Predictions of a model fitted to DFT (not first-principles results)

Formula & Symmetry & System & Functional & Surface energy σ [J m-2] \\
\hline
tetragonal S1 Sb4 Sc5 & I4/mmm & (001) surface & ML-r2SCAN meta-GGA & 0.48 \\
trigonal Bi4 Ca1 Mg5 & P$\bar{3}$m1 & (0001) surface & ML-r2SCAN+rVV10 & 0.49 \\